Estimates for ideal, clean interfaces

cubic CdSe(110)/tetragonal CdSiAs2(101) stack
functional: surrogate r2SCAN+rVV10
work of separation: 0.6 J/m²

cubic C(110)/rhombohedral BaTiF6(01-12) stack
functional: surrogate r2SCAN+rVV10
work of separation: 0.4 J/m²

trigonal IrGe4(0001)/cubic HfB12(111) stack
functional: surrogate r2SCAN+rVV10
work of separation: 2.8 J/m²

rhombohedral BaTiO3(11-20)/tetragonal ZnSnP2(110) stack
functional: surrogate r2SCAN+rVV10
work of separation: 1.2 J/m²

rhombohedral Al2O3(0001)/rhombohedral BaGeF6(11-20) stack
functional: surrogate r2SCAN+rVV10
work of separation: 0.8 J/m²

tetragonal Nb3Si(100)/tetragonal Hf3Te2(001) stack
functional: surrogate r2SCAN+rVV10
work of separation: 1.4 J/m²

P4/nmm PaAs2(001) on R-3 NaBiO3(0001)
functional: surrogate r2SCAN+rVV10
remark: this method failed a lab check: work of separation
work of separation: 4.6 J/m²

CsCl-type HoMg(110)/trigonal MgI2(0001) stack
functional: surrogate r2SCAN+rVV10
remark: this method failed a lab check: work of separation
work of separation: 0.4 J/m²

Fm-3m KI(110) on P21/m TiS3(10-1)
functional: surrogate r2SCAN+rVV10
work of separation: 0.3 J/m²

Fm-3m TiC(100) on R-3 BaSnF6(01-12)
functional: surrogate r2SCAN+rVV10
remark: this method failed a lab check: work of separation
work of separation: 0.7 J/m²

Re(0001)/ZnF2(110)
functional: surrogate r2SCAN+rVV10
remark: this method failed a lab check: a work of adhesion's change between two substrates
work of separation: 0.8 J/m²

hexagonal Co(10-10)/hexagonal Hf5Al3N(10-10) stack
functional: surrogate r2SCAN+rVV10
work of separation: 3.9 J/m²

hexagonal Mg(0001)/rhombohedral TlBiS2(0001) stack
functional: surrogate r2SCAN+rVV10
remark: this method failed a lab check: work of separation
work of separation: 0.3 J/m²

P63/mmc NbSe2(0001) on Pm-3n W(111)
functional: surrogate r2SCAN+rVV10
work of separation: 2.9 J/m²

Pt(001)/LiYF4(101)
functional: surrogate r2SCAN+rVV10
remark: this method failed a lab check: a work of adhesion's change between two substrates
work of separation: 0.5 J/m²

tetragonal Mo2N(001)/Pu2C3-type Y2C3(100) stack
functional: surrogate r2SCAN+rVV10
work of separation: 2.4 J/m²